Estimates, from a fitted model

For each compound: ML-estimated fusion temperature [K]; ML-estimated average atomic volume [Å³]; ML-estimated Debye temperature [kelvin]; ML-estimated formation enthalpy [eV/atom]; ML-estimated highest phonon frequency [cm-1]
NaB6 1935 9.7 889 -0.16 1260
BiK9S6 1063 31 210 -1.2 278
Ge3Bi3O10.44Te0.06 1219 14.8 302 -1.6 881
molybdenum tetrafluoride (MoF4) 663 12.9 315 -2.5 700
Ir5Si3 1884 13.6 309 -0.56 447
Co2Rh3STe (No. 12) 1267 14.8 290 -0.28 341
Zr0.81Se1.95O0.05 (No. 164) 1532 24 215 -1.4 323
Rb0.49Ba1.51 760 69 91.9 0.01 99.1
Mn3IrGe0.8Ga0.2 1482 13.9 383 -0.24 322
DyLi 954 27 192 0.02 253
ZnFeSiSO6 1152 12.1 452 -2.0 1186
TeS2 (C2) 576 26 176 -0.01 380
Y6Ru2Sb 1455 26 237 -0.57 200
Tb4Eu3Dy12O27 2410 14.9 371 -3.8 628
CoAsO4 1136 11.7 409 -1.3 928
Rb3BeTeH9 689 17.7 198 -0.37 2208
Ho2P 2115 24 281 -1.2 268
Cs0.27Rb1.73 (No. 229) 322 93 53.2 -0.01 132
Co3Ge 1351 11.4 391 -0.13 275
Li2Eu (No. 194) 634 30 179 -0.03 270
ZrAl2O5 2245 10.6 710 -3.6 878
OCl 157 21 151 -0.15 908
YRe2 2670 18.6 262 -0.19 252
Y4Pd3O12 1912 11.7 479 -2.4 666
MnPd2 1630 14.9 306 -0.35 219
Li3Ti6Ni2Bi3O20 1503 11.1 458 -2.5 821
V4H4Rh 1353 8.6 529 -0.27 1210
AsSi3 1213 20 418 -0.08 509
BeSiAs2 1697 18.7 457 -0.29 553
K5Zn2CdCl11 722 27 201 -1.9 317
K0.61Cs0.39Cl 937 34 183 -2.3 154
CaPt 1833 21 230 -0.9 161